Learned estimates of DFT results for known or invented materials

| Crystal | Symmetry | System | Functional | Ionization potential [eV] |
|---|---|---|---|---|
| As2 Sn1 Zn1 | I-42d, tetragonal | (001) slab, from the bulk band edges | ML-DFT (r2SCAN) | 5.00 |
| K2Pd(BiO4)2·2H2O | P-1 | (100) surface, from the bulk band edges | ML-hybrid DFT (HSE06) | 6.40 |